Y5ScAu6 (Immm) / ML-r2SCAN / plasma frequency ωp: 4.62 eV
ErMg(110) [Pm-3m] grown on BeAl2O4(010) [Pnma] / ML-r²SCAN+rVV10 (remark: this method failed a lab check) / work of separation: 1.84 J m⁻²
orthorhombic Y3Ge5 / ML-r2SCAN / predicted band gap Eg: 0.00 eV
monoclinic Mg2Ga3Sb3Te2 (C2) / ML-DD-r²SCANH with spin-orbit coupling / predicted band gap Eg: 1.56 eV